Estimates, from a fitted model

# ML-estimated enthalpy of formation ΔH_f [eV/atom]; ML-estimated room-temperature thermal conductivity [W m⁻¹ K⁻¹]; ML-estimated θ_D [K]; ML-estimated H_V [GPa]
KTl₉Te₅: -0.36 0.496 104 0.81
BeGa₂O₄: -2.5 13.2 670 15.4
Ga₂BiN₃: -0.21 8.6 389 8.3
Dy₂ZnZrSb₄: -0.9 11.0 242 3.27
Y₇O: -0.9 5.0 259 1.39
Li₃GaO₃: -2.3 6.2 628 5.3
Ag₅Y₃Br₁₄: -1.4 0.405 135 0.54
RuN₄: 0.58 27.3 489 13.2